Surrogate-model predictions

* Bi₂SiO₅(100) on AlInN₂(010) [wurtzite (10-10)]: ML-r2SCAN+rVV10 ideal work of separation 1.71 J m-2
* Sr(10-10) on hexagonal C(0001): ML-r2SCAN+rVV10 ideal work of separation 0.83 J m-2
* Ta₃B₂(100) on Zr₂Si(101): ML-r2SCAN+rVV10 ideal work of separation 3.94 J m-2
* Be(0001)/Sn-terminated CaSnO₃(010) stack: ML-r2SCAN+rVV10 (remark: this method failed a lab check: a work of adhesion's change between two substrates) ideal work of separation 2.35 J m-2
* MoO₃(100) on Tl₂O(0001): ML-r2SCAN+rVV10 ideal work of separation 0.3 J m-2
* CoCr₂O₄(100) on AgGaS₂(101): ML-r2SCAN+rVV10 ideal work of separation 1.47 J m-2
* Pm-3m VIr3(100) on Fm-3m HgF2(110): ML-r2SCAN+rVV10 (remark: this method failed a lab check: work of separation) ideal work of separation 3.43 J m-2
* Cu₃Sn(001) on TaB₂(0001): ML-r2SCAN+rVV10 ideal work of separation 3.36 J m-2
* R-3m Sr2NI(10-14) on R-3m B6As(10-11): ML-r2SCAN+rVV10 ideal work of separation 0.69 J m-2
* LiBr(100) on KBiS₂(11-20): ML-r2SCAN+rVV10 ideal work of separation 0.34 J m-2
* rock-salt NbN(100) on V₅Si₃(100): ML-r2SCAN+rVV10 ideal work of separation 3.27 J m-2
* NbIr₃(111) on GeSe(100): ML-r2SCAN+rVV10 (remark: this method failed a lab check: work of separation) ideal work of separation 2.1 J m-2
* PdTe₂(0001) on AlP(111)A: ML-r2SCAN+rVV10 (remark: this method failed a lab check: work of separation) ideal work of separation 0.61 J m-2
* TiAl₃(101) on Ca₂Ge(001): ML-r2SCAN+rVV10 (remark: this method failed a lab check: work of separation) ideal work of separation 1.61 J m-2
* Zr₂Si(101) on ZrN(100): ML-r2SCAN+rVV10 ideal work of separation 2.65 J m-2
* Nd(0001) on YNiBi(100): ML-r2SCAN+rVV10 (remark: this method failed a lab check: work of separation) ideal work of separation 2.04 J m-2
* Mo(110) on HfN(110) (rock salt structure): ML-r2SCAN+rVV10 (remark: this method has passed no lab check, and failed one on pairs that react) ideal work of separation 4.18 J m-2
* ErAs(100) on LaH₂(111): ML-r2SCAN+rVV10 ideal work of separation 1.3 J m-2
* YPt₂(110) on tetragonal MoO₂(100): ML-r2SCAN+rVV10 ideal work of separation 2.6 J m-2
* ScAl₃(111) on CoAl(110): ML-r2SCAN+rVV10 ideal work of separation 3.28 J m-2
* TaMoN(001) on HfSiO₄(110): ML-r2SCAN+rVV10 (remark: this method failed a lab check: work of separation) ideal work of separation 1.23 J m-2
* Ni₃N(0001) on CuAu(110): ML-r2SCAN+rVV10 ideal work of separation 3.61 J m-2
* NbAs(001) on ZnAs₂(100): ML-r2SCAN+rVV10 (remark: this method failed a lab check: work of separation) ideal work of separation 2.03 J m-2
* Pm-3m TbHg(100) on I4/m Nb21S8(110): ML-r2SCAN+rVV10 ideal work of separation 3.12 J m-2
* CoSi₂(111) on Bi(0001): ML-r2SCAN+rVV10 ideal work of separation 0.83 J m-2
* AgMg(110)/TaN-terminated Ta₂N(10−11) stack: ML-r2SCAN+rVV10 (remark: this method has passed no lab check, and failed one on pairs that react) ideal work of separation 2.01 J m-2
* CoSi(100) on LiO(10-12): ML-r2SCAN+rVV10 (remark: this method failed a lab check: work of separation) ideal work of separation 3.19 J m-2
* NbSe₂(0001) on Co₂AlSi₂(0001): ML-r2SCAN+rVV10 ideal work of separation 0.85 J m-2
* BaS₃(100) on ZnAl₂O₄(100): ML-r2SCAN+rVV10 ideal work of separation 1.28 J m-2
* Co₂FeAl(111) on BaSi₂O₅(100): ML-r2SCAN+rVV10 (remark: this method failed a lab check: work of separation) ideal work of separation 0.25 J m-2
* Im-3m Nb(100) on Pnma Ni3B(001): ML-r2SCAN+rVV10 ideal work of separation 5.19 J m-2
* MoC(10-10) on Ni₃P(110): ML-r2SCAN+rVV10 ideal work of separation 3.44 J m-2